Estimates, from a fitted model

For each compound: ML-estimated volume per atom [Å³]; ML-estimated modulus of compression [GPa]; ML-estimated total thermal conductivity [W/(m K)]
RuSbS: 18.11 129 10
PrP2: 21.9 74 2.3
Zn0.06Cd0.94Te: 33.0 41.6 3.1
Pd4RbC6O3N: 16.77 29.0 2.4
Nd4Sb3O4: 21.7 76 10
Ag8SiSe6: 21.9 48.0 0.25
Sr2PCl: 29.9 35.6 2.2
K2VCoO4F: 15.00 48.4 1.7
CuH4BN3: 8.77 31.6 2.6
Bi2AgTe3Cl: 30.1 36.4 0.42
SnPCl7O: 27.5 9.8 0.8
MnScH4S2O13: 11.66 30.4 2.8
Au3Ga2Eu: 19.71 89 16
Na4La3Ge3IO12: 15.95 76 1.7
WVAlO7: 14.30 58 3.2
CuLi7Rb7IN2: 35.2 10.4 4.8
NbCe2B4: 13.94 138 11
K0.75NdLi0.25GeO4: 14.41 88 2.0
SCN: 17.87 8.4 4.5
Mo2V3Pb1.96Ni0.04BrO15: 14.53 54 1.4
Sr2LiAg3O6: 13.98 85 2.0
ZnGaCsTe3: 35.8 18.3 0.9
Si3OSe2Br: 25.0 18.0 1.8
WFeLiClO4: 14.60 57 2.2
Ba2P3HO9: 14.39 52 1.6
RhLi4O5: 8.76 79 3.9
K2CsBO2: 22.6 26.4 1.1
CoSb3Te: 24.6 75 3.4
Cl5Cs2GaH8O4: 17.68 13.5 0.76
Co2Al3K: 19.22 52 18
Ni4PrEr: 15.69 116 18
CoSc2B8O16: 8.95 172 6.0